(101) Ag4 Ca3 Sc1 surface (P4/mmm)
functional: ML-r2SCAN meta-GGA
work function: 2.9 eV